Q: What does ML-DFT (r2SCAN) give for amorphous Cu38Zr42Te20 (remark: a learned potential made the glass)?
A: The density is 7.16 g cm⁻³.

Task: estimate the ML-DFT (r2SCAN) result for melt-quenched amorphous Si55P31B14 (remark: a learned potential made the glass).
Answer: density 3.46 g cm⁻³

Q: What does ML-r2SCAN+rVV10 give for melt-quenched amorphous Sb44Te33As20Bi3 (remark: a learned potential made the glass)?
A: The density is 5.92 g cm⁻³.

Task: estimate the ML-r2SCAN+rVV10 result for amorphous Ni69Hf18Zr13 oxide (remark: a learned potential made the glass).
Answer: density 6.79 g cm⁻³

Q: What does ML-r2SCAN+rVV10 give for melt-quenched amorphous Al2O3-ZrO2-HfO2 (molar ratio 40.8:47.9:11.3) (remark: a learned potential made the glass)?
A: The density is 4.71 g cm⁻³.

Task: estimate the ML-r2SCAN+rVV10 result for melt-quenched amorphous Si0.69Y0.26Al0.05O1.53N0.21 (remark: a learned potential made the glass).
Answer: density 3.27 g cm⁻³

Task: estimate the ML-r2SCAN+rVV10 result for amorphous Al31Hf28Y25La16 oxynitride with 21% N (remark: a learned potential made the glass).
Answer: density 6.18 g cm⁻³

Task: estimate the ML-r2SCAN+rVV10 result for amorphous Ge36Te25Si13Se26 (remark: a learned potential made the glass).
Answer: density 4.68 g cm⁻³

Q: What does ML-DFT (r2SCAN) give for melt-quenched amorphous P39Co35B26 (remark: a learned potential made the glass)?
A: The density is 5.42 g cm⁻³.

Task: estimate the ML-DFT (r2SCAN) result for a-W54Ir33Al13 (remark: a learned potential made the glass).
Answer: density 16.39 g cm⁻³

Task: estimate the ML-r2SCAN+rVV10 result for melt-quenched amorphous Si0.59Ca0.3B0.11O0.52N0.75 (remark: a learned potential made the glass).
Answer: density 2.79 g cm⁻³

Task: estimate the ML-r2SCAN+rVV10 result for amorphous Hf91Ta9 oxynitride with 41% N (remark: a learned potential made the glass).
Answer: density 10.00 g cm⁻³